Compound	Space group	Case	Theory	Remark	Result
rhombohedral As4HgIn4Se	R3m	point defect Pm_{Hg}	ML-hybrid DFT (HSE06)	further charges may be stable; 4f levels left out	(1+/0) donor level above the valence band 0.29 eV
(40-1) monoclinic H3InS surface	C2/m	-	ML-r²SCAN+rVV10	-	E_surf 0.19 J/m^2
(001) orthorhombic Ag2CaF4 surface	Pnma	-	ML-DFT (r2SCAN)	-	E_surf 0.44 J/m^2
MgHg2Ca2Se5	I-4m2	-	ML-r²SCAN+rVV10	without LO-TO splitting	ω_max(Γ) 313 1/cm
interface of AlxGa1−xAs (x = 0.1875) with GaAs on AlAs0.4375P0.5625(001)	-	-	ML-HSE06 + spin-orbit coupling	this method failed a lab check	E_v(Al0.1875Ga0.8125As) - E_v(GaAs) -0.11 eV
rhombohedral AlSY2	R-3m	-	ML-DFT (r2SCAN)	-	resistivity ρ at 300 K 37.1 μΩ-cm
(131) monoclinic HgSe8Ti5 surface	C2/m	-	an ML model of the study of adsorption in HSE06+D4 (starting from r²SCAN's structures)	-	adsorption energy of fluorine from HSE06 with the D4 dispersion correction -1.22 eV
Bi2Si	P4mm	-	ML-DFT (r2SCAN)	-	predicted band gap 0.00 eV